Compound  Space group  Functional  Hole mass [m_e]
Ba4 Ca3 Hg8 Na6 S18  No. 12  ML-r2SCAN+rVV10  1.7